Machine-learning estimates, not calculations

Within ML-predicted HSE06, the Sc_Hf-Si_Hf pair in polar orthorhombic HfO2 (remark: shallow levels aren't counted) is found to have a transition level above valence band (+1/0) of 0.73 eV.